Estimates, from a fitted model

Columns: ML-estimated Debye temperature [kelvins]; ML-estimated total thermal conductivity [W/(m K)]; ML-estimated melting point T_m [K]; ML-estimated enthalpy of formation [eV atom⁻¹]; ML-estimated bulk modulus [GPa]
HfRu2Si2, 355, 21, 2276, -0.82, 200
In₀.₉₉Fe₀.₀₁Sb, 203, 10, 782, -0.14, 47
SmSi₄Pt, 404, 18, 1630, -0.66, 130
CuIr₂Te₃.₈Se₀.₂, 163, 3.7, 1236, -0.28, 80
B₀.₈Ga₀.₂, 786, 39, 1471, 0.00, 160
Li₀.₂₇Cu₀.₀₃TaS₂ [P6₃/mmc, no. 194], 256, 2.8, 1669, -1.26, 80
Ca₂CoGe₃, 321, 11, 1303, -0.54, 64
Ho₂OZr₄, 258, 4.9, 1686, -0.95, 100